Estimated by a model fitted to DFT

| crystal | symmetry | system | functional | migration barrier [eV] |
|---|---|---|---|---|
| Ru | P63/mmc | Cr on Ru moving with a neighbouring V_Ru, hcp | estimated r2SCAN | 2.15 |